Surrogate-model predictions for possibly hypothetical materials (not simulated directly).

Calculations on the NiAl(110)–MgTiO3(0001) interface with ML-r²SCAN+rVV10 (remark: this method failed a lab check) yield a work of separation of 0.93 J/m².
Calculations on the Ba(110)–Sn-terminated Zr2SnC(0001) interface with ML-r²SCAN+rVV10 (remark: this method failed a lab check) yield a work of separation of 1.85 J/m².
Calculations on the Ce(001)–Li3PO4(010) interface with ML-r²SCAN+rVV10 (remark: this method failed a lab check) yield a work of separation of 0.72 J/m².
Calculations on the CuPd(110)–Al-terminated Ti2AlC(0001) interface with ML-r²SCAN+rVV10 (remark: this method failed a lab check) yield a work of separation of 3.92 J/m².